Machine-learning estimates, not calculations

Task: estimate the ML-predicted r2SCAN+rVV10 result for a Ca(001) coating on B-terminated MoB₂(0001) (remark: this method has passed no lab check, and failed one on pairs that react).
Answer: interfacial work of separation 2.96 J m⁻²

Q: What does ML-predicted r2SCAN+rVV10 give for cubic Si(100) with a rock-salt PaN(100) overlayer (remark: this method failed a lab check: work of separation)?
A: The interfacial work of separation is 1.99 J m⁻².

Q: What does ML-predicted r2SCAN+rVV10 give for orthorhombic Ba₂ZnBi₂(010) with a monoclinic NbTe₂(101̄) overlayer (remark: this method failed a lab check: work of separation)?
A: The interfacial work of separation is 0.57 J m⁻².

Q: What does ML-predicted r2SCAN+rVV10 give for hexagonal Hf₃Al₃C₅(0001) with a NaCl-type HoAs(100) overlayer?
A: The interfacial work of separation is 1.81 J m⁻².